Neural-network predictions for materials that may not exist

Task: estimate the ML-DFT-r2SCAN result for Ir$_2$Mg$_2$RhY$_3$Zn in Amm2.
Answer: formation energy per atom -0.72 eV atom⁻¹

Task: estimate the ML-r²SCAN+rVV10 result for In4Bi3 in R-3.
Answer: formation energy per atom 0.04 eV atom⁻¹